| Formula | Theory | Remark | Formation energy relative to the pure elements [eV per atom] |
|---|---|---|---|
| glassy Y82Zr18 | ML-DFT (r2SCAN) | a learned potential made the glass | 0.2 |
| amorphous Co93Ba7 oxide | ML-r2SCAN+rVV10 | a learned potential made the glass | -1.7 |
| amorphous C61Si39 at 2.598 g/cm³ | ML-r2SCAN+rVV10 | a learned potential made the glass | 0.4 |
| amorphous Si87Co13 oxynitride with 32% N | ML-r2SCAN+rVV10 | a learned potential made the glass | -2.2 |
| Ag19P39Te10Se32 glass | ML-r2SCAN+rVV10 | a learned potential made the glass | 0.0 |
| amorphous Zr62Co29Nb9 | ML-DFT (r2SCAN) | a learned potential made the glass | 0.0 |
| amorphous Mo53Si47 oxide | ML-r2SCAN+rVV10 | a learned potential made the glass | -2.5 |
| Si18Te50Se32 glass | ML-r2SCAN+rVV10 | a learned potential made the glass | -0.1 |
| amorphous Hf77Pb14Al9 oxide | ML-r2SCAN+rVV10 | a learned potential made the glass | -3.4 |
| 72SiO2·20.4GeO2·7.5P2O5 glass | ML-r2SCAN+rVV10 | a learned potential made the glass | -2.6 |
| Ge29Te39Se32 glass | ML-r2SCAN+rVV10 | a learned potential made the glass | -0.1 |
| Ca0.59Si0.41O0.891N0.346 glass | ML-r2SCAN+rVV10 | a learned potential made the glass | -2.7 |
| Bi30As27Se43 glass | ML-r2SCAN+rVV10 | a learned potential made the glass | -0.2 |
| (Ta2O5)0.9(Al2O3)0.1 glass | ML-r2SCAN+rVV10 | a learned potential made the glass | -3.0 |
| 62.7ZrO2·18.3Y2O3·18.9TiO2 glass | ML-r2SCAN+rVV10 | a learned potential made the glass | -3.7 |
| Si0.88B0.06Ge0.06O1.457N0.342 glass | ML-r2SCAN+rVV10 | a learned potential made the glass | -2.4 |